Learned estimates of DFT results for real and hypothetical materials (not calculations):

MnAu2 (space group #150) | ML-r²SCAN | largest atom-resolved magnetic moment: 4.3 μ_B
Sc3Cr6Si6Ni6S2O3 (space group #174) | ML-r²SCAN | largest atom-resolved magnetic moment: 2.81 μ_B